Rough figures, taken from calculations and perturbed at random

crystalline InGaZnO4, with Ga and Zn ordered in rows, W_In-H_i complex | approximate HSE06 | transition level above valence band (+3/+2) 2.27 eV